| compound | space group | theory | E_f [eV/atom] |
|---|---|---|---|
| CaMn14Ga | Amm2 | ML-r²SCAN | 0.02 |